This document contains no calculations or measurements, only machine-learned estimates of what each named method would give. Some random noise has been added.

When a vacant W site with Ca on the W sublattice as its nearest neighbour in 1L-WSe₂ is treated with ML-estimated HSE06, the pair stabilization energy (energy saved by combining two neutral defects into a neutral complex) is 0.5 eV.
If you need the binding energy of the complex for neutral pair from neutral constituents (> 0 is attractive) for a beryllium atom occupying a silicon lattice site neighboring a bromine atom occupying a carbon lattice site in 3C-silicon carbide, ML-estimated HSE06 gives 5.14 eV.
We report the ML-estimated r2SCAN relaxed work of separation (impurity left on the energetically preferred surface) for a layer of Ta(110) on a substrate of Ti-ended Mn5Si3-structured Ti₅Si₃(0001) with 9.8 N atoms per square nanometre sandwiched between them (remark: not checked against measurements) as 3.0 J m-2.
The table lists the ML-estimated r2SCAN+rVV10 work of adhesion (energy per area to part the interface into relaxed surfaces, leaving the impurity where the energy is lower) for an interface holding 7.7 atoms of F per square nanometre between Ag(111) and SrO-ended cubic perovskite-structured SrTiO₃(001) (remark: this method failed a lab check: a work of adhesion's change between two substrates) as 1.37 J m-2.
For reference, the ML-estimated r2SCAN relaxed work of separation for a film of Pd(001) on bixbyite-structured Y₂O₃(110) with 1.0e15 Mg atoms per square centimetre at the interface (remark: not checked against measurements) is 1.5 J m-2.
When the AlZn3V complex in diamond-cubic germanium (Fd-3m) (remark: all defects neutral) is treated with ML-estimated HSE06, the overall binding energy is 2.73 eV.
